Estimated by a model fitted to DFT

[ML-estimated r2SCAN+rVV10] film of TiSi2(010) (Fddd) on monoclinic MoO2(010): interface separation energy = 2.07 J m-2
[ML-estimated r2SCAN+rVV10] film of fcc Ni(100) on β-Zr2N2S(0001) (remark: this method failed a lab check: work of separation): interface separation energy = 2.81 J m-2
[ML-estimated r2SCAN+rVV10] film of tetragonal YB4(100) on tetragonal Sn(110): interface separation energy = 2.14 J m-2
[ML-estimated r2SCAN+rVV10] P4/mmm TiAl(101) on R-3m RbTmS2(10-14) (remark: this method failed a lab check: work of separation): interface separation energy = 1.24 J m-2